FrAuH<sub>2</sub> [R-3m], (01-15) slab, from the bulk band edges by ML-HSE06 → ionisation energy 4.67 eV
K<sub>4</sub>NiP<sub>2</sub>S<sub>8</sub> [P-1], (010) slab, from the bulk band edges by ML-HSE06 → ionisation energy 4.94 eV
LaNbO<sub>4</sub> [P-1], (100) slab, from the bulk band edges by ML-r2SCAN → ionisation energy 6.66 eV
As<sub>2</sub>Te<sub>3</sub> [R-3m], (0001) slab, from the bulk band edges by ML-r2SCAN → ionisation energy 4.76 eV
C<sub>28</sub>H<sub>28</sub>Zn<sub>2</sub>I<sub>2</sub>N<sub>6</sub>O<sub>2</sub> [P-1], (01-1) slab, from the bulk band edges by ML-r2SCAN+rVV10 → ionisation energy 5.48 eV
Sr<sub>2</sub>FeSbO<sub>6</sub> [Fm-3m], (111) slab, from the bulk band edges by ML-r2SCAN → ionisation energy 4.49 eV
CsSbO<sub>2</sub> [P2<sub>1</sub>/c], (110) slab, from the bulk band edges by ML-r2SCAN+rVV10 → ionisation energy 3.89 eV
CaZrN<sub>2</sub> [P4/nmm], (001) slab, from the bulk band edges by ML-HSE06 → ionisation energy 3.47 eV
delafossite-type NdCuO<sub>2</sub>, (0001) slab, from the bulk band edges by ML-HSE06 (remark: 4f levels left out) → ionisation energy 5.19 eV
Rb<sub>2</sub>Al<sub>2</sub>Sb<sub>2</sub>O<sub>7</sub> [Imm2], (010) slab, from the bulk band edges by ML-HSE06 → ionisation energy 5.80 eV
NaCaPaS<sub>4</sub> [Imma], (100) slab, from the bulk band edges by ML-r2SCAN+rVV10 → ionisation energy 5.83 eV
AgGaTe<sub>2</sub> [Pna2<sub>1</sub>], (010) slab, from the bulk band edges by ML-HSE06 → ionisation energy 5.35 eV
YF3 [Cmcm], (021) surface, from the bulk band edges by ML-HSE06 → ionisation energy 10.79 eV
Sr3Hf2O7 [Pbcn], (010) surface, from the bulk band edges by ML-r2SCAN → ionisation energy 4.44 eV
CsAtCl<sub>2</sub> [R-3m], (10-14) slab, from the bulk band edges by ML-HSE06 → ionisation energy 6.50 eV
BaLaAgSe<sub>3</sub> [Pnma], (101) slab, from the bulk band edges by ML-HSE06 → ionisation energy 6.01 eV